Output of a DFT surrogate for materials that may not exist:

Within ML-r2SCAN with HSE06's shift, non-crystalline Sn-B-Zr-O (cation ratio Sn:B:Zr = 67:22:11) (remark: a learned potential made the glass; this method failed a lab check) is found to have a predicted Tauc gap energy ET of 3.03 eV.
Within ML-r2SCAN with HSE06's shift, non-crystalline Si₀.₅Al₀.₂₇Zn₀.₁₅Ca₀.₀₈O₁.₆₃₅ (remark: a learned potential made the glass; this method failed a lab check) is found to have a predicted Tauc gap energy ET of 5.36 eV.